Estimated by a model fitted to DFT

orthorhombic Cu2SnTe3(010) covered by trigonal Ti3O(0001) by ML-r2SCAN+rVV10 -> work of separation (WoS) 2.5 J m-2
hexagonal Hf(0001) covered by cubic ScNi2(100) by ML-r2SCAN+rVV10 -> work of separation (WoS) 4 J m-2
hexagonal Co(10-10) covered by tetragonal Pt3Ge(211) by ML-r2SCAN+rVV10 -> work of separation (WoS) 3.5 J m-2
I4/mmm Bi2O2Se(101) on R-3m Ca2PI(0001) by ML-r2SCAN+rVV10 -> work of separation (WoS) 0.2 J m-2
cubic BaF2(110) covered by tetragonal MoSi2(001) by ML-r2SCAN+rVV10 (remark: this method failed a lab check: work of separation) -> work of separation (WoS) 0.7 J m-2
cubic GaP(100) covered by cubic ScSe(100) by ML-r2SCAN+rVV10 (remark: this method failed a lab check: work of separation) -> work of separation (WoS) 1.2 J m-2
tetragonal Hf2Ge(112) covered by cubic YRh2(111) by ML-r2SCAN+rVV10 -> work of separation (WoS) 4.6 J m-2
cubic MgAu(110) covered by trigonal TiSe2(0001) by ML-r2SCAN+rVV10 -> work of separation (WoS) 1 J m-2
P-3m1 ZrS2(0001) on I-42m Cu2CdSiTe4(001) by ML-r2SCAN+rVV10 -> work of separation (WoS) 0.4 J m-2
Pm-3m LuMg(111) on Pm-3m ZrRu(111) by ML-r2SCAN+rVV10 -> work of separation (WoS) 4.3 J m-2
monoclinic LuNbO4(010) covered by orthorhombic BaPd(010) by ML-r2SCAN+rVV10 (remark: this method failed a lab check: work of separation) -> work of separation (WoS) 0.7 J m-2
Fm-3m CaO(100) on Pnma NaMgF3(010) by ML-r2SCAN+rVV10 -> work of separation (WoS) 0.7 J m-2
rhombohedral CrGeTe3(0001) covered by cubic K2PtCl6(111) by ML-r2SCAN+rVV10 -> work of separation (WoS) 0.3 J m-2
R-3m Pt2Te3(0001) on F-43m BAs(111)A by ML-r2SCAN+rVV10 (remark: this method failed a lab check: work of separation) -> work of separation (WoS) 0.4 J m-2
tetragonal CaHCl(001) covered by cubic NdPt2(110) by ML-r2SCAN+rVV10 (remark: this method failed a lab check: work of separation) -> work of separation (WoS) 0.5 J m-2
rhombohedral B6O(0001) covered by orthorhombic RuAs2(010) by ML-r2SCAN+rVV10 -> work of separation (WoS) 2.7 J m-2
cubic ZrC(100) covered by cubic PrPt2(100) by ML-r2SCAN+rVV10 -> work of separation (WoS) 2.5 J m-2
orthorhombic TiSi(210) covered by cubic ZrC(100) by ML-r2SCAN+rVV10 -> work of separation (WoS) 2 J m-2
cubic Ca3PN(110) covered by hexagonal MoP(0001) by ML-r2SCAN+rVV10 (remark: this method failed a lab check: work of separation) -> work of separation (WoS) 1.4 J m-2
BaO(110)–NiAl(110) interface by ML-r2SCAN+rVV10 (remark: this method failed a lab check: a work of adhesion's change between two substrates) -> interfacial cleavage energy 1.3 J m-2
I4/mmm Pt2Si(112) on I4/mmm Mn2Au(110) by ML-r2SCAN+rVV10 -> work of separation (WoS) 2.9 J m-2
orthorhombic ScAlO3(110) covered by orthorhombic SrSn(010) by ML-r2SCAN+rVV10 (remark: this method failed a lab check: work of separation) -> work of separation (WoS) 1.4 J m-2
monoclinic NiPS3(001) covered by hexagonal Hf2S(0001) by ML-r2SCAN+rVV10 (remark: this method failed a lab check: work of separation) -> work of separation (WoS) 4.1 J m-2
trigonal Ti3O(10-10) covered by cubic YAg(110) by ML-r2SCAN+rVV10 -> work of separation (WoS) 2.6 J m-2